Formula & Theory & Ideal work of separation (unrelaxed) [J m-2] \\
\hline
monolayer BiOCl/Zr(0001) interface & ML-r2SCAN+rVV10 & 4.88 \\
monolayer ZrNCl/Ag(111) interface & ML-r2SCAN+rVV10 & 0.42 \\